Neural-network predictions for materials that may not exist (not first-principles results)

At the ML-r2SCAN with HSE06's shift level, amorphous Mg53Hf26Se21 oxide (remark: a learned potential made the glass; this method failed a lab check) shows an estimated E_Tauc of 4.73 eV.

According to ML-r2SCAN+rVV10, anti-K2NiF4-type Ca4P2O (001) covered by orthorhombic LaScO3 (100) (remark: this method failed a lab check) has an interfacial work of separation of 1.03 J/m².

At the ML-DFT (r2SCAN) level, an InO3Tl(121) slab in Pnma shows a meta-GGA (r2SCAN) adsorption energy for *H of -1.58 eV.

According to ML-r2SCAN+rVV10, Ca2Ge in P4/n has an E_f of -0.69 eV atom⁻¹.

At the ML-DFT (r2SCAN) level, GeN5P4Ti7 in Cccm shows a compression modulus of 168 GPa.

At the ML-HSEsol level, Cu3NbS3Se in R3m shows an optical permittivity ε_opt of 5.77.

According to ML-r2SCAN with HSE06 band edges, Sb vacancy in Y3Pd3Sb4 in I-43d (remark: further charges may be stable) has a (0/+) donor level above the valence band of 0.53 eV.

At the ML-r2SCAN+rVV10 level, Si–B–N glass (21 at.% Si, 58 at.% B and 21 at.% N, density 2.572 g/cm³) (remark: a learned potential made the glass) shows an elastic modulus (E) of 245 GPa.

At the ML-DFT (r2SCAN) level, C8H15ClN2O in Fdd2 shows a mean linear CTE at room temperature of 25.0 ppm/K.

At the ML-r2SCAN+rVV10 level, the (110) surface of Te3Se in C2/m shows a surface energy γ of 0.27 J/m².

According to ML-DFT (r2SCAN), FeMgPdSc10Sn2 in P4/mmm has a shear modulus of elasticity of 38.6 GPa.

According to ML-r2SCAN+rVV10, CaS2Sn in Pm has a low-frequency dielectric constant of 41.1.